Surrogate-model predictions

| crystal | functional | remark | result |
|---|---|---|---|
| P63/mmc Ta2AlC(0001) on Pm-3m CoGa(110) | estimated r2SCAN+rVV10 | - | separation work 4.73 J/m^2 |
| Pm-3m Ba3SnO(111) on Pm-3m SrTl(100) | estimated r2SCAN+rVV10 | - | separation work 1.36 J/m^2 |
| tetragonal W2B (001) deposited on NiAs-type RhTe (10-10) | estimated r2SCAN+rVV10 | - | separation work 3.62 J/m^2 |
| TiAl (101)/berlinite-structured AlPO4 (10−12) stack | estimated r2SCAN+rVV10 | this method failed a lab check: a work of adhesion's change between two substrates | ideal work of separation (W_sep) 1.16 J/m^2 |
| cubic RuAl (100) deposited on cubic Ca (110) | estimated r2SCAN+rVV10 | - | separation work 3.01 J/m^2 |
| F-43m LiAlSi(110) on P42/nmc ZrO2(100) | estimated r2SCAN+rVV10 | - | separation work 1.29 J/m^2 |
| Fm-3m Pt(110) on Pa-3 PtP2(110) | estimated r2SCAN+rVV10 | this method failed a lab check: work of separation | separation work 4.32 J/m^2 |
| Al (111)/α-MoB-structured MoB (112) stack | estimated r2SCAN+rVV10 | this method has passed no lab check, and failed one on pairs that react | ideal work of separation (W_sep) 3.07 J/m^2 |